Estimates for ideal, clean interfaces

trigonal platinum diselenide (0001) on hexagonal gallium nitride (0001)B was studied in estimated r2SCAN+rVV10 (remark: this method failed a lab check: work of separation), where its work of separation equals 0.68 J m-2.
Within estimated r2SCAN+rVV10, tetragonal pentatantalum trisilicide (110) on rhombohedral alumina(01-12) (remark: this method failed a lab check: work of separation) is found to have a work of separation of 2.39 J m-2.
silver(001)/Sr-terminated strontium zirconate (101) was studied in estimated r2SCAN+rVV10 (remark: this method failed a lab check: a work of adhesion's change between two substrates), where its work of separation equals 0.74 J m-2.
cubic indium arsenide (100) on cubic iridium triarsenide (100) was studied in estimated r2SCAN+rVV10, where its work of separation equals 1.77 J m-2.